Machine-learning estimates, not calculations

InP, Ag_{In}–H_{i} pair by surrogate HSE06 → complex binding energy for n-type limit, E_F = E_c (isolated defects minus complex) 1.29 eV
GaAs, La_{Ga}–V_{As} pair by ML-estimated HSE06 → complex binding energy for n-type limit, E_F = E_c (isolated defects minus complex) 1.09 eV
4H-SiC, Ti_{Si}–Ti_{Si} pair by ML-HSE06 (remark: shallow levels aren't counted) → (0/−) CTL above the VBM 2.85 eV
wurtzite GaN (space group P63mc), interstitial Be next to interstitial Na by estimated HSE06 (remark: shallow levels aren't counted) → (3+/+) CTL above the VBM 2.89 eV
diamond cubic Si (space group Fd-3m), vacancy of Si next to interstitial N by ML-estimated HSE06 → complex binding energy for p-type limit, E_F = E_v (isolated defects minus complex) 2.38 eV
HfO2 (space group Pca21), W on Hf's site next to Zr on Hf's site by ML-predicted HSE06 (remark: shallow levels aren't counted) → (4−/6−) CTL below the CBM 0.22 eV
ZnO, As_{O}–Si_{O} pair by ML-predicted HSE06 (remark: shallow levels aren't counted) → (4+/3+) CTL above the VBM 0.11 eV
CuAu-type In0.5Ga0.5As, Si_{Ga}–Ta_{Ga} pair, ordered mixed crystal by ML-predicted HSE06 → complex binding energy for Si_{Ga} (q = +1) + Ta_{Ga} (q = +1) -> (Si_{Ga}-Ta_{Ga}) (q = +2) (isolated defects minus complex) -0.24 eV
cubic In2O3, Be_{In}–C_{In} pair by ML-estimated HSE06 → complex binding energy for Be_{In} (q = -1) + C_{In} (q = +1) -> (Be_{In}-C_{In}) (q = 0) (isolated defects minus complex) 0.89 eV
zinc-blende Si0.5Ge0.5, Ga_{Ge}–P_{Ge} pair, ordered mixed crystal by ML-predicted HSE06 → complex binding energy for Ga_{Ge} (q = -1) + P_{Ge} (q = +1) -> (Ga_{Ge}-P_{Ge}) (q = 0) (isolated defects minus complex) 0.35 eV
monoclinic ZrO2, O_{Zr}–Sr_{Zr} pair by surrogate HSE06 (remark: shallow levels aren't counted) → (5−/6−) CTL below the CBM 0.53 eV
alpha-quartz SiO2, Mg_{Si}–Na_{Si} pair by ML-HSE06 (remark: shallow levels aren't counted) → (+/0) CTL above the VBM 1.53 eV